Estimates, from a fitted model

Columns: ML-estimated characteristic Debye temperature [kelvin]; ML-estimated thermal conductivity [W/(m K)]; ML-estimated melting point [K]; ML-estimated average volume per atom [Å³ per atom]; ML-estimated bulk modulus B [gigapascals]
Ag-Sr-Zr compound Ag3Sr5Zr2 is 173 9.4 930 34.4 28.1
DyPt2B2C is 343 14.7 2164 12.73 220
TmAlGe is 334 22.1 1640 19.64 85
Rb2Pt3Se4 (rubidium platinum selenide) is 119 1.44 1124 27.2 21.4
LiGe3 (lithium germanide) is 320 22.9 710 19.22 54
Gd-Ce compound Gd0.05Ce0.95 is 137 8.1 825 33.1 21.8
Cs3ScPb2Se3S2 is 144 0.447 1155 33.7 23.6
Hf6Ti3Sn4C5 (hafnium titanium tin carbide) is 391 27.5 2437 15.87 166